Crystal; Theory; Remark; Result
Y-doped Co at 750 K; ML-r2SCAN meta-GGA; -; ΔG_seg at grain boundaries -1.49 eV
a-SiPAlOx (Si:P:Al = 78:13:9); ML-r2SCAN+rVV10; a learned potential made the glass; gravimetric density 2.27 g cm⁻³